Estimates for ideal, clean interfaces

## rutile-type IrO2 (110)/monoclinic Sc2Si2O7 (010)
surrogate r2SCAN+rVV10 results
remark: this method failed a lab check: work of separation
W_sep: 1.11 J m⁻²

## rock salt-type KBr (110) covered by RuAl (110)
surrogate r2SCAN+rVV10 results
remark: this method failed a lab check: a work of adhesion's change between two substrates
W_sep: 0.51 J m⁻²

## C2/m AlNbO4(20-1) on Pnma GeSe(001)
surrogate r2SCAN+rVV10 results
W_sep: 0.45 J m⁻²

## hexagonal NbN (10-12)/tetragonal Hf3Te2 (001)
surrogate r2SCAN+rVV10 results
W_sep: 1.65 J m⁻²

## I4/mcm Ta2B(001) on Fm-3m Al(110)
surrogate r2SCAN+rVV10 results
W_sep: 3.64 J m⁻²

## monoclinic MoO2 (10-1)/tetragonal CuAl2 (110)
surrogate r2SCAN+rVV10 results
W_sep: 2.58 J m⁻²

## TaN-terminated ε-Fe2N-type Ta2N (11−21) covered by Ti (0001)
surrogate r2SCAN+rVV10 results
remark: this method has passed no lab check, and failed one on pairs that react
W_sep: 4.48 J m⁻²

## Fm-3m TiC(100) on F-43m InSb(110)
surrogate r2SCAN+rVV10 results
remark: this method failed a lab check: work of separation
W_sep: 0.71 J m⁻²

## cubic Laves phase MgCu2 (110)/antifluorite K2Te (111)
surrogate r2SCAN+rVV10 results
remark: this method failed a lab check: work of separation
W_sep: 0.67 J m⁻²

## tetragonal AlInP2 (112) [zincblende (110)]/double perovskite Ca3WO6 (10-1)
surrogate r2SCAN+rVV10 results
W_sep: 1.51 J m⁻²

## cubic ZnSe (100)/cubic LiBr (100)
surrogate r2SCAN+rVV10 results
W_sep: 0.49 J m⁻²

## I4/mcm Cr5B3(112) on Fm-3m DyH2(111)
surrogate r2SCAN+rVV10 results
W_sep: 3.15 J m⁻²

## hexagonal NiAs (10-10)/B2 TmTl (111)
surrogate r2SCAN+rVV10 results
W_sep: 2.49 J m⁻²

## CuZn(110) on NiSi(210) (MnP structure)
surrogate r2SCAN+rVV10 results
remark: this method has passed no lab check, and failed one on pairs that react
W_sep: 2.78 J m⁻²

## cementite-type Cr3C (001)/trigonal Ag2BaS2 (10-11)
surrogate r2SCAN+rVV10 results
remark: this method failed a lab check: work of separation
W_sep: 1.89 J m⁻²

## Pm-3m TiRe(110) on P-3m1 Ag2F(01-11)
surrogate r2SCAN+rVV10 results
W_sep: 3.03 J m⁻²

## R-3m NaLuS2(10-14) on Pnnm FeP2(101)
surrogate r2SCAN+rVV10 results
W_sep: 0.9 J m⁻²

## tetragonal Bi2OS2 (001)/orthorhombic BaCO3 (101)
surrogate r2SCAN+rVV10 results
W_sep: 0.33 J m⁻²

## oP10-CrB4 (100)/α-Co2Si (100)
surrogate r2SCAN+rVV10 results
W_sep: 5.81 J m⁻²

## cubic CsH (110)/cubic BaS (100)
surrogate r2SCAN+rVV10 results
W_sep: 0.46 J m⁻²

## rutile-type RuO2 (110) covered by Co (0001)
surrogate r2SCAN+rVV10 results
remark: this method has passed no lab check, and failed one on pairs that react
W_sep: 2.8 J m⁻²

## cubic SiGe (110)/cubic AlAs (100)
surrogate r2SCAN+rVV10 results
W_sep: 2.1 J m⁻²

## tetragonal Mo5Si3 (101)/Fe2P-type Pd2Si (11-21)
surrogate r2SCAN+rVV10 results
W_sep: 3.78 J m⁻²

## CrB-type NiB (111)/orthorhombic TiGe2 (111)
surrogate r2SCAN+rVV10 results
W_sep: 2.12 J m⁻²

## R-3m CsICl2(01-12) on Cmc21 ZrGeTe4(010)
surrogate r2SCAN+rVV10 results
W_sep: 0.19 J m⁻²

## P63/mmc Re(10-10) on Fm-3m Cu(110)
surrogate r2SCAN+rVV10 results
W_sep: 3.74 J m⁻²

## tetragonal Mo3B2 (100)/zircon-type TbPO4 (110)
surrogate r2SCAN+rVV10 results
remark: this method failed a lab check: work of separation
W_sep: 1.46 J m⁻²

## Cmme Pb2OClF(010) on Pbcm CaNb2O4(100)
surrogate r2SCAN+rVV10 results
W_sep: 0.67 J m⁻²

## cubic Nb3Ge (110)/hexagonal Nb2AlC (0001)
surrogate r2SCAN+rVV10 results
W_sep: 4.43 J m⁻²

## Pm-3m ErMg(110) on F-43m CdTe(110)
surrogate r2SCAN+rVV10 results
remark: this method failed a lab check: work of separation
W_sep: 1.62 J m⁻²

## Fdd2 PdF4(100) on P-3m1 MgI2(0001)
surrogate r2SCAN+rVV10 results
W_sep: 0.39 J m⁻²

## C2/c Cu6Sn5(110) on Pm-3m VTc(100)
surrogate r2SCAN+rVV10 results
W_sep: 3.74 J m⁻²